AsBaO6Ta [No. 149] by ML-r²SCAN → electronic permittivity 3.6
Mo2O7Zn [No. 4] by ML-r²SCAN → electronic permittivity by r2SCAN 3.1
Br2Cs4Se [No. 65] by ML-r²SCAN → electronic permittivity by r2SCAN 2.8
Cu4ZnP10 [R3m] by ML-r²SCAN → electronic permittivity by r2SCAN 13
BaNa2Sr3Tc2O12 [P-1] by ML-HSE → electronic permittivity 4.4
Mg2O12SrTi4Zn [No. 59] by ML-r2SCANh → electronic permittivity 4.6
In2O5Si [No. 62] by ML-HSE → electronic permittivity 3.5
Mg2O12Rb2W3 [No. 198] by ML-r²SCAN → electronic permittivity by r2SCAN 2.7
Cu2HgGeSeS3 [Cm] by ML-r²SCAN → electronic permittivity by r2SCAN 11
AsPZn [No. 24] by ML-r²SCAN → electronic permittivity by r2SCAN 11
Ge2SiSe4 [P21/c] by ML-HSE → electronic permittivity 7.6
AgGaSeTe [No. 9] by ML-HSE → electronic permittivity 8.0
O12Si5Tl4 [No. 15] by ML-r2SCAN and HSE06 → electronic permittivity 3.2
Al3Eu3O21TeW3 [No. 2] by ML-r²SCAN → electronic permittivity 4.6
BiKMo2O8 [No. 15] by ML-HSE → electronic permittivity 4.5
EuB2O4 [R-3] by ML-HSE → electronic permittivity 2.8